Values estimated by a neural network.

ML-r2SCAN+rVV10 predicts that a fcc Cu(111)/tetragonal InGaP$_2$(112) [zincblende (110)] junction (remark: this method failed a lab check) has an interfacial work of separation of 1.84 J/m².
ML-r2SCAN with HSE06 band edges predicts that Mg-site Al in magnesium nitride (space group Ia$\bar{3}$, no. 206) (remark: further charges may be stable) has a charge-state transition level (+1/0) referenced to the VBM of 2.69 eV.